# Estimates from a network trained on simulations

ML-r2SCAN run on AgZr(110) surface in P4/mmm, #123 finished: work function = 3.8 eV
ML-r2SCAN run on Zr₃Si₂/3C-SiC (100) finished: interfacial energy = 2.0 J/m^2